{"formula": "PH37C33N4", "sg": "R-3m", "xc": "ML-HSE", "predicted bandgap energy [eV]": 3.74}
{"formula": "Rb₂Ta₃OsO₂F₁₉", "sg": "#141", "xc": "ML-r2SCAN+rVV10", "G-modulus [GPa]": 10.0}
{"formula": "platinum manganese (110) [P4/mmm]/strontium titanate (110) [Pm-3m] Schottky contact", "xc": "ML-r2SCAN+rVV10 with HSE06 band edges", "remark": "this method failed a lab check", "n-type Schottky barrier [eV]": 0.24}
{"formula": "Ac₂Sc₂SiPbS₁₀", "sg": "#3", "xc": "ML-r2SCAN and r2SCAN+rVV10", "εs": 19.4}